Output of a DFT surrogate for materials that may not exist:

ML-r2SCAN with HSE06's shift run on non-crystalline Sb32Se51S17 (remark: a learned potential made the glass; this method failed a lab check) finished: predicted band gap energy by the Tauc method = 1.30 eV
ML-r2SCAN with HSE06's shift run on amorphous Al72Ti21Si7 oxide (remark: a learned potential made the glass; this method failed a lab check) finished: predicted band gap energy by the Tauc method = 4.38 eV
ML-r2SCAN with HSE06's shift run on amorphous Nb62Ti21Cu17 oxynitride with 60% N (remark: a learned potential made the glass; this method failed a lab check) finished: predicted band gap energy by the Tauc method = 2.74 eV
ML-r2SCAN with HSE06's shift run on amorphous Ge43S24In33 (remark: a learned potential made the glass; this method failed a lab check) finished: predicted band gap energy by the Tauc method = 0.32 eV
ML-r2SCAN with HSE06's shift run on non-crystalline 77.3TiO2–12.9La2O3–9.8Ta2O5 (mol%) (remark: a learned potential made the glass; this method failed a lab check) finished: predicted band gap energy by the Tauc method = 4.24 eV
ML-r2SCAN with HSE06's shift run on non-crystalline 82Al2O3–14Ta2O5–4Nb2O5 (mol%) (remark: a learned potential made the glass; this method failed a lab check) finished: predicted band gap energy by the Tauc method = 4.75 eV
ML-r2SCAN with HSE06's shift run on amorphous Si90Cu10 oxide (remark: a learned potential made the glass; this method failed a lab check) finished: predicted band gap energy by the Tauc method = 5.47 eV
ML-r2SCAN with HSE06's shift run on non-crystalline Zr0.81Mg0.19O0.886N0.616 (remark: a learned potential made the glass; this method failed a lab check) finished: predicted band gap energy by the Tauc method = 3.20 eV
ML-r2SCAN with HSE06's shift run on non-crystalline 55.1HfO2–26.1Al2O3–18.8Ta2O5 (mol%) (remark: a learned potential made the glass; this method failed a lab check) finished: predicted band gap energy by the Tauc method = 5.00 eV
ML-r2SCAN with HSE06's shift run on non-crystalline 78.8SiO2–17La2O3–4.2Al2O3 (mol%) (remark: a learned potential made the glass; this method failed a lab check) finished: predicted band gap energy by the Tauc method = 6.55 eV
ML-r2SCAN with HSE06's shift run on non-crystalline 47B2O3–19.7K2O–29.1SiO2–4.3Al2O3 (mol%) (remark: a learned potential made the glass; this method failed a lab check) finished: predicted band gap energy by the Tauc method = 6.93 eV
ML-r2SCAN with HSE06's shift run on non-crystalline As25Te32S43 (remark: a learned potential made the glass; this method failed a lab check) finished: predicted band gap energy by the Tauc method = 1.00 eV
ML-r2SCAN with HSE06's shift run on non-crystalline Ge16Sb19Te65 (remark: a learned potential made the glass; this method failed a lab check) finished: predicted band gap energy by the Tauc method = 0.56 eV
ML-r2SCAN with HSE06's shift run on non-crystalline Ta57Si17Te26 (remark: a learned potential made the glass; this method failed a lab check) finished: predicted band gap energy by the Tauc method = 2.29 eV
ML-r2SCAN with HSE06's shift run on non-crystalline 72SiO2–28TiO2 (mol%) (remark: a learned potential made the glass; this method failed a lab check) finished: predicted band gap energy by the Tauc method = 4.87 eV
ML-r2SCAN with HSE06's shift run on non-crystalline 40.3La2O3–34.3WO3–9Y2O3–16.4SiO2 (mol%) (remark: a learned potential made the glass; this method failed a lab check) finished: predicted band gap energy by the Tauc method = 4.52 eV
ML-r2SCAN with HSE06's shift run on non-crystalline 39.2Ta2O5–40ZrO2–14.6Al2O3–6.2SiO2 (mol%) (remark: a learned potential made the glass; this method failed a lab check) finished: predicted band gap energy by the Tauc method = 4.85 eV
ML-r2SCAN with HSE06's shift run on non-crystalline 54.2SnO2–32.8HfO2–13Ga2O3 (mol%) (remark: a learned potential made the glass; this method failed a lab check) finished: predicted band gap energy by the Tauc method = 3.24 eV
ML-r2SCAN with HSE06's shift run on non-crystalline 56SiO2–22GeO2–22ZrO2 (mol%) (remark: a learned potential made the glass; this method failed a lab check) finished: predicted band gap energy by the Tauc method = 5.92 eV
ML-r2SCAN with HSE06's shift run on amorphous S55Ge25W20 oxide (remark: a learned potential made the glass; this method failed a lab check) finished: predicted band gap energy by the Tauc method = 4.35 eV
ML-r2SCAN with HSE06's shift run on non-crystalline Si0.66Mg0.15Ta0.1Zr0.09O1.478N0.281 (remark: a learned potential made the glass; this method failed a lab check) finished: predicted band gap energy by the Tauc method = 4.58 eV
ML-r2SCAN with HSE06's shift run on non-crystalline Ge52Si14Te34 (remark: a learned potential made the glass; this method failed a lab check) finished: predicted band gap energy by the Tauc method = 0.51 eV
ML-r2SCAN with HSE06's shift run on non-crystalline Ge33Si40Se27 (remark: a learned potential made the glass; this method failed a lab check) finished: predicted band gap energy by the Tauc method = 0.99 eV
ML-r2SCAN with HSE06's shift run on amorphous Si47Mo28Ba25 oxide (remark: a learned potential made the glass; this method failed a lab check) finished: predicted band gap energy by the Tauc method = 4.31 eV